# Neural-network predictions for materials that may not exist (not calculations)

TiNi4Ag in F-43m, #216 | ML-DFT (r2SCAN) | interband ε2 at 0.5 eV 89
YSc2Mg in Immm, #71 | ML-DFT (r2SCAN) | interband ε2 at 0.5 eV 54
Sc7Al50AgPd4 in I4/mmm, #139 | ML-DFT (r2SCAN) | interband ε2 at 0.5 eV 145
Ba4ZrB3N6 in Im-3m | ML-DFT (r2SCAN) | interband ε2 at 0.5 eV 12.1
TaV2Nb3 in P4/mmm | ML-DFT (r2SCAN) | interband ε2 at 0.5 eV 121
La3Pd2N4 in C2/m | ML-DFT (r2SCAN) | interband ε2 at 0.5 eV 11.5
Sc6SbAs3O2 in C2/m, #12 | ML-DFT (r2SCAN) | interband ε2 at 0.5 eV 16.4
Mg2InV in P21/m | ML-DFT (r2SCAN) | interband ε2 at 0.5 eV 49